Output of a DFT surrogate for possibly hypothetical materials (not calculations):

ordered Ba0.75Ca0.25Ge5Br3Cl9 [No. 12] / ML-r²SCAN+rVV10 / CBM effective mass: 0.71 m0
NiTi2O5 [No. 36] / ML-r²SCAN+U, with HSE06's ε∞ / static k value: 26.5
6H-SiC(0001)–WGe2 interface / ML-r²SCAN / γ_int: 2.06 J/m2
Be2Ga2Hg6TeS12 [No. 2] / ML-r²SCAN+rVV10 / G-modulus: 17.0 GPa
Si2HfFe6Ru3B6 [No. 166] / ML-r²SCAN / enthalpy of formation: -0.31 eV/atom
non-crystalline silicon lanthanum magnesium oxynitride (La/(Si+La+Mg) = 0.29, Mg/(Si+La+Mg) = 0.15, N/(N+O) = 0.06) / ML-HSE (remark: a learned potential made the glass) / estimated gap with tail states: 5.08 eV
LaLuO3(100) (Pnma)/CuInTe2(001) (I-42d) stack, fit 2 / ML-r²SCAN+rVV10 (remark: this method failed a lab check) / work of separation per unit area: 0.73 J/m2
TiAl8V7As8O48 [No. 4] / ML-r²SCAN (remark: without LO-TO splitting) / highest optical phonon frequency at Γ: 909 cm^-1
non-crystalline In0.72Sn0.21Al0.07O1.605 / ML-r²SCAN (remark: a learned potential made the glass) / zero-frequency dielectric constant: 15.5
C12H18O4 [No. 9], (0 1 0) surface plane / ML-r²SCAN+rVV10 / E_vac − E_VBM: 5.34 eV
C16H13IO2S [No. 2] / ML-HSE / estimated band gap: 3.63 eV
Ba2Pr6Si12Pd9Rh2 [No. 26] / ML-r²SCAN (remark: 4f levels left out) / estimated band gap: 0.00 eV